Compound & Symmetry & Case & Functional & Remark & Result \\
\hline
Fr3OsF7 & P4/mbm & - & ML-r²SCAN shifted to the HSE06 gap & - & direct contribution to the absorption coefficient at 589 nm 0.0 per μm \\
orthorhombic Sm3Co3Sb & Cmcm, no. 63 & - & ML-r2SCAN & probably metallic, and in good metals electrons carry most of the heat & amorphous limit of the lattice thermal conductivity 0.557 W/m·K \\
orthorhombic Sr5MgGa6 & Immm, no. 71 & - & ML-r2SCAN & - & reflectance at the dip 53.3 % \\
cubic Y21Fe8Sn7C12 & Fm-3m, no. 225 & - & ML-r2SCAN & - & second-order elastic constant C11 180 GPa \\
hexagonal KGa2Mo6N9 & P-6c2, no. 188 & - & ML-r2SCAN & - & imaginary part of the interband dielectric function at 1 eV 5.36 \\
monoclinic RbLiAgP & P2_1/m, no. 11 & - & ML-r²SCAN + spin-orbit coupling & - & CB spin-splitting coefficient α 0.0000 eV Å \\
rhombohedral BaCaNiIr & R3m, no. 160 & - & ML-r²SCAN+rVV10 & - & density of states at the Fermi level 0.605 per eV per atom \\
Mg5Ir4Sn & C2/m & - & ML-r2SCAN & - & predicted E_g^SOC 0.00 eV \\
tetragonal Mn6NbFeB2N & P4/mbm, no. 127 & - & ML-r2SCAN & - & magnitude of the spin polarization at the Fermi level 14.7 % \\
Sc2V4SnO10 & Fdd2 & - & ML-r²SCAN+U & - & V/N 11.5 Å^3/atom \\
tetragonal Hf2TeSO2 & P4/m, no. 83 & - & ML-r2SCAN & - & reflectivity below the band gap 0.232 \\
orthorhombic MgZnS2 & Pmn2_1, no. 31 & - & ML-r2SCAN & - & predicted E_g^dir (with SOC) 3.23 eV \\
triclinic ZnSb2F12 & P-1, no. 2 & - & ML-r²SCAN+rVV10 & - & second-order elastic constant C66 17.6 GPa \\
tetragonal KCaAg2Te4 & I4mm, no. 107 & - & ML-r²SCAN+rVV10 & - & Young's modulus E 45.9 GPa \\
triclinic Ba2HfGe3Pd4Pb & P1, no. 1 & - & ML-r2SCAN & - & imaginary part of the interband dielectric function at 1.25 eV 21.2 \\
triclinic Lu3Y13O24 & P1, no. 1 & - & ML-r2SCAN & - & sound velocity v_T (shear mode) 3.40 km s⁻¹ \\
TiMnCo & Amm2 & - & ML-r2SCAN & - & spin polarization at the Fermi level -7 % \\
melt-quenched amorphous Ta2O5-BaO-TiO2-Nb2O5 (31.1 mol% BaO, 20.7 mol% TiO2 and 7.4 mol% Nb2O5, balance Ta2O5) & - & - & ML-r²SCAN+rVV10 & a learned potential made the glass & average bond distance 2.207 Å \\
trigonal Mg3Sc3Ga12Ir2 & P-3m1, no. 164 & - & ML-r2SCAN & - & −Re(ε)/Im(ε) at a wavelength of 633 nm 0.06 \\
cubic VCoIrSn & F-43m, no. 216 & - & ML-r2SCAN & - & magnetization M 0.604 Bohr magnetons per atom \\
tetragonal Ba5Bi2O2 & P4/mmm, no. 123 & - & ML-r2SCAN & - & highest infrared-active longitudinal optical mode frequency 308 cm-1 \\
C14H9ClRu4Te2 & P21 & - & ML-r²SCAN+rVV10 & - & VB1–VB2 splitting 0.002 eV \\
triclinic Sc12Ti11Sn3S2O52 & P-1, no. 2 & - & ML-r2SCAN & - & sound velocity v_T (shear mode) 4.14 km s⁻¹ \\
rhombohedral ZrCo3Cu2Pd6 & R-3, no. 148 & - & ML-r2SCAN & - & cohesive energy with SOC 4.55 eV/atom \\
Ni2Si(210) with a Cr(110) overlayer & - & - & ML-r²SCAN+rVV10 & this method failed a lab check & contact angle θ 69 deg \\
orthorhombic Hf6NbPt5 & Immm, no. 71 & - & ML-r2SCAN & - & maximum Drude plasma frequency 4.24 eV \\
orthorhombic MgGa3Fe7P & Pmmm, no. 47 & - & ML-r2SCAN & - & magnetic energy difference ΔE = E_other − E_FM (lowest-energy other order) -8 meV per magnetic atom \\
triclinic Ba2MgTeS6 & P-1, no. 2 & - & ML-r2SCAN & - & isochoric specific heat capacity (298 K) 0.374 J/(g K) \\
triclinic Sr2Mn5B6Sb4Pb3O30 & P-1, no. 2 & at 300 K & ML-r²SCAN+U & - & phonon thermal diffusivity D_ph 0.61 mm²/s \\
orthorhombic TiTaCrS6 & Pmn2_1, no. 31 & - & ML-r²SCAN+U & - & vibrational free energy at 100 K 41.2 meV per atom \\
monoclinic SrCeBr6 & C2/c, no. 15 & - & ML-r²SCAN+rVV10 shifted to the HSE06 gap & - & c-axis refractive index at 589 nm 2.15 \\
orthorhombic SbAl3N4 & Pmn2_1, no. 31 & nitrogen-on-aluminum antisite defect & ML-HSE06 & further charges may be stable & (+1/0) thermodynamic transition level below the conduction band edge 1.84 eV \\